Surrogate-model predictions

## Fe(110) bonded to SiO₂(111) (α-cristobalite structure)
surrogate r²SCAN+rVV10 results
remark: this method failed a lab check: a work of adhesion's change between two substrates
W_sep: 1.21 J m⁻²

## SiO₂(101) [P4₁2₁2]/orthorhombic PbO(100) stack
surrogate r²SCAN+rVV10 results
W_sep: 0.88 J m⁻²